crystal; method; remark; ideal work of separation [J/m²]
Fddd TiGe2(010) on Fm-3m ErSb(100); ML-r²SCAN+rVV10; this method failed a lab check; 1.15
C2/m NbAs2(001) on Cm AlGa3N4(010) [wurtzite (11-20)]; ML-r²SCAN+rVV10; this method failed a lab check; 2.22
film of antifluorite Ir2P (111) on cubic GaSb (100); ML-r²SCAN+rVV10; this method failed a lab check; 2.27
film of cubic V3Si (110) on tetragonal BaTiO3 (110); ML-r²SCAN+rVV10; this method failed a lab check; 2.51
film of monoclinic BiScO3 (010) on trigonal Ag2BaS2 (0001); ML-r²SCAN+rVV10; this method failed a lab check; 0.70
Pm-3m LuMg(100) on P4mm PbTiO3(100); ML-r²SCAN+rVV10; this method failed a lab check; 3.65
C2/c LiTa3O8(110) on Fd-3m ZnGa2O4(100); ML-r²SCAN+rVV10; this method failed a lab check; 2.19
film of cubic KBr (100) on orthorhombic BaCeO3 (010); ML-r²SCAN+rVV10; this method failed a lab check; 0.73
Fm-3m YB12(110) on Fdd2 Au2O3(110); ML-r²SCAN+rVV10; this method failed a lab check; 5.72
film of SiO2 (101) (P4_12_12) on D019 Ti3Al (0001); ML-r²SCAN+rVV10; this method failed a lab check; 3.32
P63/mmc La(0001) on P42/mbc PdSe(001); ML-r²SCAN+rVV10; this method failed a lab check; 3.39
Cmcm NiB(010) on P42/nmc Zn3P2(001); ML-r²SCAN+rVV10; this method failed a lab check; 1.37
film of α-Co2Si (001) on cubic Xe (111); ML-r²SCAN+rVV10; this method failed a lab check; 0.22
film of tetragonal CdZnTe2 (100) [zincblende (110)] on rosiaite-type PbSb2O6 (10-11); ML-r²SCAN+rVV10; this method failed a lab check; 0.57
film of hexagonal Zr (10-11) on orthorhombic LaGaO3 (100); ML-r²SCAN+rVV10; this method failed a lab check; 2.99
film of cubic PtP2 (110) on orthorhombic CaSnO3 (010); ML-r²SCAN+rVV10; this method failed a lab check; 1.73
film of trigonal HfTe2 (0001) on cubic Sc3InN (110); ML-r²SCAN+rVV10; this method failed a lab check; 1.31
film of rhombohedral ZnPdF6 (01-12) on tetragonal SrO2 (001); ML-r²SCAN+rVV10; this method failed a lab check; 0.50
film of hexagonal La10Si8O3 (10-10) on orthorhombic TiSi (110); ML-r²SCAN+rVV10; this method failed a lab check; 2.12
film of cubic VN (100) on orthorhombic SrSi6N8 (010); ML-r²SCAN+rVV10; this method failed a lab check; 1.62
film of trigonal CaCd2Sb2 (0001) on tetragonal Zr3Te (110); ML-r²SCAN+rVV10; this method failed a lab check; 2.44
film of monoclinic TiO (20-1) on zircon-type YVO4 (100); ML-r²SCAN+rVV10; this method failed a lab check; 1.78
film of trigonal SiTe2 (0001) on tetragonal BaSrTi2O6 (100) [perovskite (110)]; ML-r²SCAN+rVV10; this method failed a lab check; 0.32
P63mc GaN(0001)A on P63/mmc InSe(0001); ML-r²SCAN+rVV10; this method failed a lab check; 0.79